Surrogate-model predictions

Crystal & Theory & Remark & Interfacial work of separation [J/m²] \\
\hline
F-43m GaN(100) on P4mm PbTiO3(100) & estimated r2SCAN+rVV10 & - & 1.9 \\
Fm-3m NbN(100) on P63/mmc GaSe(0001) & estimated r2SCAN+rVV10 & this method failed a lab check: work of separation & 0.8 \\
Fm-3m LaBi(100) on I4/m Ta4N5(001) & estimated r2SCAN+rVV10 & - & 1.6 \\
D019 Ti$_{3}$Al(10$\bar{1}$0) on tetragonal V$_{8}$N(100) & estimated r2SCAN+rVV10 & - & 4.8 \\
hexagonal AuSn(0001) on NaCl-type GdSb(100) & estimated r2SCAN+rVV10 & - & 1.8 \\
L21 Co$_{2}$FeGa(111) on orthorhombic Fe$_{3}$Al$_{2}$Si$_{4}$(010) & estimated r2SCAN+rVV10 & - & 4.7 \\
Fm-3m Pt(110) on Pnma Sb2S3(101) & estimated r2SCAN+rVV10 & this method failed a lab check: work of separation & 2.2 \\
orthorhombic TiGe$_{2}$(111) on hexagonal Mg(0001) & estimated r2SCAN+rVV10 & - & 1.5 \\